Surrogate-model predictions

With ML-predicted r²SCAN+rVV10, we obtain for tetragonal LaCuOS(101) with a cubic Pt(100) overlayer (remark: this method failed a lab check: work of separation) a work of separation W_sep of 1.93 J m⁻².
With ML-predicted r²SCAN+rVV10, we obtain for tetragonal Dy₂O₂Te(103) with a cubic Si(110) overlayer a work of separation W_sep of 1.44 J m⁻².
With ML-predicted r²SCAN+rVV10, we obtain for Be(0001) on top of MoB(112) (α-MoB structure) (remark: this method has passed no lab check, and failed one on pairs that react) a work of separation W_sep of 3.64 J m⁻².
Calculations on Pm-3m ScAl3(110) on P4/mmm TiAlN2(110) [rock salt (100)] with ML-predicted r²SCAN+rVV10 yield a work of separation W_sep of 1.41 J m⁻².
With ML-predicted r²SCAN+rVV10, we obtain for Fm-3m ScS(100) on Fm-3m Au(111) a work of separation W_sep of 1.85 J m⁻².
With ML-predicted r²SCAN+rVV10, we obtain for P-6m2 MoP(0001) on Fm-3m CaS(100) (remark: this method failed a lab check: work of separation) a work of separation W_sep of 1.49 J m⁻².
With ML-predicted r²SCAN+rVV10, we obtain for Cmcm ZrTe5(010) on P6222 TaGe2(10-11) a work of separation W_sep of 0.96 J m⁻².
Calculations on trigonal Co₂AlSi₂(01-11) with a cubic Ir₂P(100) overlayer with ML-predicted r²SCAN+rVV10 yield a work of separation W_sep of 5.41 J m⁻².
With ML-predicted r²SCAN+rVV10, we obtain for P63/mmc Be(0001) on I4/mmm VNi3(001) a work of separation W_sep of 4.58 J m⁻².
With ML-predicted r²SCAN+rVV10, we obtain for Cu(111) on top of RuB₂(210) (ruthenium diboride structure) (remark: this method has passed no lab check, and failed one on pairs that react) a work of separation W_sep of 3.05 J m⁻².
Calculations on Pmmn Cu3Al(100) on R-3c Fe2O3(0001) with ML-predicted r²SCAN+rVV10 (remark: this method failed a lab check: work of separation) yield a work of separation W_sep of 2.3 J m⁻².
Calculations on orthorhombic BiVO₄(010) with a hexagonal YCu₅(10-10) overlayer with ML-predicted r²SCAN+rVV10 (remark: this method failed a lab check: work of separation) yield a work of separation W_sep of 1.93 J m⁻².
Calculations on Cr(110) on OsB2(110) (ruthenium diboride structure) with ML-predicted r²SCAN+rVV10 (remark: this method has passed no lab check, and failed one on pairs that react) yield a work of separation W_sep of 4.7 J m⁻².
Calculations on rhombohedral PdCoO₂(01-12) with a hexagonal Sr(10-11) overlayer with ML-predicted r²SCAN+rVV10 yield a work of separation W_sep of 2.26 J m⁻².
With ML-predicted r²SCAN+rVV10, we obtain for orthorhombic BaH₂(100) with a cubic Fe(110) overlayer (remark: this method failed a lab check: work of separation) a work of separation W_sep of 1.76 J m⁻².
Calculations on Pnma Nb2C(201) on Fm-3m TiC(100) with ML-predicted r²SCAN+rVV10 yield a work of separation W_sep of 3.93 J m⁻².
With ML-predicted r²SCAN+rVV10, we obtain for Im-3m Nb(110) on P-6m2 MoC(10-11) a work of separation W_sep of 4.75 J m⁻².
Calculations on cubic MgAg(111) with a cubic ZrRh₃(111) overlayer with ML-predicted r²SCAN+rVV10 yield a work of separation W_sep of 2.82 J m⁻².
Calculations on orthorhombic SrCO₃(101) with a tetragonal LiOH(001) overlayer with ML-predicted r²SCAN+rVV10 yield a work of separation W_sep of 0.43 J m⁻².
With ML-predicted r²SCAN+rVV10, we obtain for hexagonal SrCuAs(11-20) with a cubic MgPd(111) overlayer (remark: this method failed a lab check: work of separation) a work of separation W_sep of 2.14 J m⁻².
Calculations on hexagonal LaGa₂(10-11) with a W(110) (Im-3m) overlayer with ML-predicted r²SCAN+rVV10 yield a work of separation W_sep of 3.2 J m⁻².
Calculations on I4/mmm VNi3(001) on I4/mcm Mo5Ge3(100) with ML-predicted r²SCAN+rVV10 yield a work of separation W_sep of 3.51 J m⁻².
With ML-predicted r²SCAN+rVV10, we obtain for tetragonal In(001) with a trigonal ZrTe₂(0001) overlayer a work of separation W_sep of 0.5 J m⁻².
With ML-predicted r²SCAN+rVV10, we obtain for tetragonal BaTiO₃(110) with a cubic Li₃NbO₄(110) overlayer a work of separation W_sep of 0.88 J m⁻².
Calculations on tetragonal Sr₄As₂O(001) with a tetragonal Zr₉S₂(001) overlayer with ML-predicted r²SCAN+rVV10 (remark: this method failed a lab check: work of separation) yield a work of separation W_sep of 1.65 J m⁻².
Calculations on tetragonal ZnF₂(110) with an orthorhombic OsSb₂(110) overlayer with ML-predicted r²SCAN+rVV10 yield a work of separation W_sep of 0.5 J m⁻².
With ML-predicted r²SCAN+rVV10, we obtain for cubic KMgF₃(100) with a cubic Cs(100) overlayer (remark: this method failed a lab check: work of separation) a work of separation W_sep of 0.22 J m⁻².
With ML-predicted r²SCAN+rVV10, we obtain for P-3m1 Sc2C(0001) on Cmcm ScGe2(010) a work of separation W_sep of 3.35 J m⁻².
Calculations on P4/mmm FeNi(101) on C2/m Ga2O3(100) with ML-predicted r²SCAN+rVV10 (remark: this method failed a lab check: work of separation) yield a work of separation W_sep of 1.1 J m⁻².
Calculations on Ca(111) on top of Na₂O(111) (antifluorite structure) with ML-predicted r²SCAN+rVV10 (remark: this method failed a lab check: a work of adhesion's change between two substrates) yield a work of separation W_sep of 0.43 J m⁻².
Calculations on Pm-3m Po(100) on I41md NbAs(001) with ML-predicted r²SCAN+rVV10 yield a work of separation W_sep of 2.92 J m⁻².
With ML-predicted r²SCAN+rVV10, we obtain for Fm-3m Fe3Al(110) on Cmcm NiB(010) a work of separation W_sep of 3.83 J m⁻².